Predictions of a model fitted to DFT for materials that may not exist (not first-principles results):

Within ML-r2SCAN+rVV10 with HSE06 band edges, the CsHgF3(100)/GaAs(111)B heterointerface, coincidence cell 2 is found to have a VBO (CsHgF3 relative to GaAs) of -1.82 eV.

the AlP(111)A/CuInS2(101) heterointerface was studied in ML-r2SCAN+rVV10 with HSE06 band edges, where its VBO (AlP relative to CuInS2) equals -0.50 eV.

I-42m Ag2BaGeS4(001) on Ia-3 Dy2O3(110) was studied in ML-r2SCAN+rVV10 with HSE06 band edges (remark: 4f levels left out), where its VBO (Ag2BaGeS4 relative to Dy2O3) equals 1.99 eV.

the MgMoN2(10-12)/CuGaSe2(110) heterointerface was studied in ML-r2SCAN+rVV10 with HSE06 band edges, where its VBO (MgMoN2 relative to CuGaSe2) equals 0.62 eV.

the cubic GaN(110)/KMgF3(110) heterointerface was studied in ML-r2SCAN+rVV10 with HSE06 band edges, where its VBO (GaN relative to KMgF3) equals 4.54 eV.

Within ML-r2SCAN+rVV10 with HSE06 band edges, the Ga2Se3(010)/TlCl(110) heterointerface is found to have a VBO (Ga2Se3 relative to TlCl) of 1.03 eV.

Within ML-r2SCAN+rVV10 with HSE06 band edges, P42/nmc ZrO2(100) on Fd-3m Ca2Ta2O7(110) is found to have a VBO (ZrO2 relative to Ca2Ta2O7) of -1.31 eV.

the CsCl(110)/triclinic HfZrO4(110) [baddeleyite (110)] heterointerface was studied in ML-r2SCAN+rVV10 with HSE06 band edges, where its VBO (CsCl relative to HfZrO4) equals -0.90 eV.

Within ML-r2SCAN+rVV10 with HSE06 band edges, P21/c LaVO4(001) on C2/c Y2GeO5(20-1) is found to have a VBO (LaVO4 relative to Y2GeO5) of -0.60 eV.

Within ML-r2SCAN+rVV10 with HSE06 band edges, the WS2(0001)/Li2Se(111) heterointerface is found to have a VBO (WS2 relative to Li2Se) of -0.41 eV.

Within ML-r2SCAN+rVV10 with HSE06 band edges, the BaCu2Se2(101)/CaSc2O4(100) heterointerface, coincidence cell 2 is found to have a VBO (BaCu2Se2 relative to CaSc2O4) of 2.24 eV.

Within ML-r2SCAN+rVV10 with HSE06 band edges, the rhombohedral InSe(0001)/ferroelectric orthorhombic ZrO2(110) heterointerface is found to have a VBO (InSe relative to ZrO2) of 1.17 eV.

Within ML-r2SCAN+rVV10 with HSE06 band edges, the Bi2O2Se(101)/ZrMo2O8(001) heterointerface is found to have a VBO (Bi2O2Se relative to ZrMo2O8) of 3.45 eV.

the RbLaO2(0001)/cubic C(111) heterointerface was studied in ML-r2SCAN+rVV10 with HSE06 band edges, where its VBO (RbLaO2 relative to C) equals 1.81 eV.

the Li2S(111)/4H SiC(0001)A heterointerface was studied in ML-r2SCAN+rVV10 with HSE06 band edges, where its VBO (Li2S relative to SiC) equals -1.77 eV.

Fmmm Cs2P3(111) on R-3c Al2O3(0001) was studied in ML-r2SCAN+rVV10 with HSE06 band edges, where its VBO (Cs2P3 relative to Al2O3) equals 3.74 eV.

the LiBr(100)/Rb2CaH4(001) heterointerface was studied in ML-r2SCAN+rVV10 with HSE06 band edges, where its VBO (LiBr relative to Rb2CaH4) equals -0.67 eV.

the TlInTe2(100)/SrCaSi(001) heterointerface was studied in ML-r2SCAN+rVV10 with HSE06 band edges, where its VBO (TlInTe2 relative to SrCaSi) equals -0.72 eV.

Within ML-r2SCAN+rVV10 with HSE06 band edges, the KBr(100)/BaMg2As2(10-11) heterointerface is found to have a VBO (KBr relative to BaMg2As2) of -3.36 eV.

Within ML-r2SCAN+rVV10 with HSE06 band edges, the AuBr(001)/hexagonal CdS(0001)A heterointerface is found to have a VBO (AuBr relative to CdS) of 0.16 eV.

Within ML-r2SCAN+rVV10 with HSE06 band edges, Im-3 CoSb3(110) on F-43m YPtSb(110) is found to have a VBO (CoSb3 relative to YPtSb) of -0.46 eV.

Within ML-r2SCAN+rVV10 with HSE06 band edges, the LiBr(100)/HfSe2(0001) heterointerface is found to have a VBO (LiBr relative to HfSe2) of -1.20 eV.

Within ML-r2SCAN+rVV10 with HSE06 band edges, the BaCl2(100)/monoclinic ScVO4(001) heterointerface is found to have a VBO (BaCl2 relative to ScVO4) of 0.32 eV.

Within ML-r2SCAN+rVV10 with HSE06 band edges, P63/mmc BN(0001) on Pbcn CaB2O4(001) is found to have a VBO (BN relative to CaB2O4) of 0.93 eV.

Within ML-r2SCAN+rVV10 with HSE06 band edges, P-3m1 MgI2(0001) on I222 Ag2BaSnSe4(001) is found to have a VBO (MgI2 relative to Ag2BaSnSe4) of -2.01 eV.

the K2O(111)/La3TaO7(001) heterointerface, coincidence cell 2 was studied in ML-r2SCAN+rVV10 with HSE06 band edges, where its VBO (K2O relative to La3TaO7) equals 1.31 eV.

Within ML-r2SCAN+rVV10 with HSE06 band edges, the Sb2Te3(0001)/CaO(100) heterointerface is found to have a VBO (Sb2Te3 relative to CaO) of 0.84 eV.

the InGaSb2(112) [zincblende (110)]/La4O4Se3(100) heterointerface was studied in ML-r2SCAN+rVV10 with HSE06 band edges, where its VBO (InGaSb2 relative to La4O4Se3) equals 1.44 eV.

Fm-3m Mg2Sn(111) on I-42d AgGaS2(101), fit 2 was studied in ML-r2SCAN+rVV10 with HSE06 band edges, where its VBO (Mg2Sn relative to AgGaS2) equals 1.74 eV.

Within ML-r2SCAN+rVV10 with HSE06 band edges, the Cu2CdSnS4(103)/MgH2(110) heterointerface is found to have a VBO (Cu2CdSnS4 relative to MgH2) of 2.18 eV.

Fd-3m Ge(110) on Fd-3m CoAl2O4(100) was studied in ML-r2SCAN+rVV10 with HSE06 band edges, where its VBO (Ge relative to CoAl2O4) equals 2.54 eV.

Within ML-r2SCAN+rVV10 with HSE06 band edges, the AlN(0001)A/WSe2(0001) heterointerface is found to have a VBO (AlN relative to WSe2) of -0.93 eV.